Properties predicted by machine learning for possibly hypothetical materials (not calculations):

With ML-DFT (r2SCAN), we obtain for GaPO4 (I41/a) an estimated band gap of 4.78 eV.
Calculations on InSb0.5As0.5/gallium phosphide, (001) orientation, at the in-plane lattice constant of AlSb with ML-HSE06 with spin–orbit coupling (remark: this method failed a lab check) yield a hole barrier from the first layer into the second of 0.26 eV.
Calculations on amorphous Ge65Ta35 oxide with ML-DFT (r2SCAN) (remark: a learned potential made the glass) yield an estimated gap with tail states of 3.86 eV.
Calculations on (Nb2O5)0.65(P2O5)0.35 glass with ML-r2SCAN with HSE06's shift (remark: a learned potential made the glass; this method failed a lab check) yield an estimated Tauc gap of 4.21 eV.
With ML-r2SCAN+rVV10, we obtain for TlSmTe2 (R-3m) (at 300 K) an isotopically pure lattice thermal conductivity of 1.26 W/(m K).
With an ML model of the study of adsorption in HSE06 (starting from r2SCAN's structures), we obtain for orthorhombic Cu2SnSeS2(310) surface (Cmc21) an adsorption energy of S by HSE06 of 0.71 eV.
Calculations on Co5Al4Si2 (P-3m1) with ML-DFT (r2SCAN) yield a mean linear thermal expansion at 300 K of 9.2 ppm/K.
Calculations on the Ta3Mg/a-HfO2 interface with ML-DFT (r2SCAN) (remark: a learned potential made the glass) yield a unrelaxed work of separation of 2.36 J/m².
With ML-DFT (r2SCAN), we obtain for monoclinic Ag3F(20-1) surface (P21/m) a work function of 4.94 eV.
Calculations on tetragonal MnPtPdGe (I-4m2) with ML-DFT (r2SCAN) yield a plasma frequency of 4.37 eV.
With ML-r2SCAN+U, we obtain for trigonal K3V(PO4)2 (P-3m1) a hole mass of 5.0 m_e.
Calculations on a substitutional Cr impurity at the Mg site in tetragonal MgAs2 (P42/nnm) with an ML model of the study of a defect (r2SCAN, against HSE06's band edges) (remark: further charges may be stable) yield a defect's formation energy in mid-gap, under the growth that favours it of 1.16 eV.
With an ML model of the study of adsorption in HSE06+D4 (starting from r2SCAN's structures), we obtain for triclinic Rb2Tc2B3SbO14(110) surface (P-1) an adsorption energy of OH by HSE06+D4 of 1.62 eV.
With ML-DFT (r2SCAN), we obtain for Na2Mo4O9 (Pnnm) a mean lattice thermal conductivity with one isotope of each element at 300 K by the Boltzmann equation in r2SCAN of 6.6 W/(m K).
Calculations on amorphous Ir74B14La12 oxynitride with 46% N with ML-r2SCAN+rVV10 (remark: a learned potential made the glass) yield a formation energy of -1.04 eV/atom.
With ML-r2SCAN+rVV10, we obtain for Hf9InSbSeS15 (P4/mmm) an energy of formation of -1.56 eV per atom.
Calculations on CuAu(101) on a B-terminated scandium diboride (11−21) (aluminium diboride type) substrate with ML-r2SCAN+rVV10 (remark: this method failed a lab check) yield a work of separation of 3.03 J/m².
Calculations on triclinic Fr3RbLi2Y2Cl12 (P-1) with ML-r2SCAN+rVV10 yield a hole mass of 6.4 m_e.
Calculations on titanium nitride (001) on a silicon nitride (10−10) (β-silicon nitride structure) substrate with ML-r2SCAN+rVV10 (remark: this method failed a lab check) yield a work of separation of 1.95 J/m².
With ML-DFT-PBEsol, we obtain for monoclinic CaMgTi2As4 (C2/m) an estimated band gap of 0.00 eV.
With ML-HSE06 with spin–orbit coupling, we obtain for Zn0.75Cd0.1875Mg0.0625S0.125Se0.875/Zn0.625Mg0.375Se on ZnSe(001) (remark: this method failed a lab check) an electron barrier from the first layer into the second of 0.28 eV.
Calculations on monoclinic Hf2FePd6Ru3Rh4(021) surface (Cm) with ML-DFT (r2SCAN) yield a work function of 4.58 eV.
With ML-r2SCAN+rVV10, we obtain for the (001) surface of AgCrTe4 (P2/m) a work function of 5.15 eV.
With ML-r2SCAN with hybrid band edges, we obtain for a 1L tungsten disulfide channel with an a-Tb0.9Hf0.1O1.55 dielectric (remark: a learned potential made the glass; this method failed a lab check; 4f levels left out) an electron barrier of 2.98 eV.
Calculations on orthorhombic P3Se4S2 (Pnnm) with ML-DFT (r2SCAN) yield a bulk modulus of 10.3 GPa.
Calculations on orthorhombic Co5NiIr6(130) surface (Immm) with ML-DFT (r2SCAN) yield a work function of 4.96 eV.
Calculations on the iron(100)–1L h-BN interface with ML-r2SCAN+rVV10 with HSE06 band edges (remark: this method failed a lab check) yield an electron barrier of 1.81 eV.
Calculations on trigonal NiCuAl3(11-20) surface (P3m1) with ML-RPBE yield an adsorption energy of H by RPBE of -0.15 eV.
Calculations on monoclinic Sn5P2Te8 (C2/m) with ML-r2SCAN+rVV10 yield an energy of formation of -0.10 eV per atom.
With ML-DFT (r2SCAN), we obtain for cubic Mo6InSn (Pm-3) an estimated band gap of 0.00 eV.
Calculations on hexagonal GdPt2In(10-12) surface (P63/mmc) with ML-DFT (r2SCAN) yield a surface energy of 1.24 J/m².
With ML-DFT (r2SCAN), we obtain for Sc3InSe3SO12F4 (P-1) (at 300 K) an isotopically pure lattice thermal conductivity of 1.64 W/(m K).